rhombohedral RbTbS2(10-14)/HgSbTe2(10-14) (R-3m) interface / ML-r2SCAN+rVV10 with HSE06 band edges (remark: 4f levels left out) / valence-band offset (RbTbS2 minus HgSbTe2): -1.29 eV
orthorhombic red lead (100)/orthorhombic SrSi6N8(100) interface / ML-r2SCAN+rVV10 with HSE06 band edges / valence-band offset (Pb3O4 minus SrSi6N8): 0.21 eV
Pa-3 RuTe2(110) on C2/m In2Ge2O7(110) / ML-r2SCAN+rVV10 with HSE06 band edges / valence-band offset (RuTe2 minus In2Ge2O7): 2.54 eV
trigonal hafnium disulfide (0001)/tetragonal copper gallium diselenide (103) interface / ML-r2SCAN+rVV10 with HSE06 band edges / valence-band offset (HfS2 minus CuGaSe2): -1.01 eV
cubic xenon(110)/half-Heusler TmNiSb(100) interface / ML-r2SCAN+rVV10 with HSE06 band edges (remark: 4f levels left out) / valence-band offset (Xe minus TmNiSb): -5.37 eV
vacancy-ordered double perovskite cesium zirconium chloride (100)/cubic cesium fluoride (100) interface, lattice match 2 / ML-r2SCAN+rVV10 with HSE06 band edges / valence-band offset (Cs2ZrCl6 minus CsF): 0.43 eV
cubic germanium telluride (100)/6H silicon carbide (0001)A interface, lattice match 2 / ML-r2SCAN+rVV10 with HSE06 band edges / valence-band offset (GeTe minus SiC): 2.07 eV
hexagonal molybdenum diselenide (0001)/rhombohedral KHoS2(0001) interface / ML-r2SCAN+rVV10 with HSE06 band edges (remark: 4f levels left out) / valence-band offset (MoSe2 minus KHoS2): -0.83 eV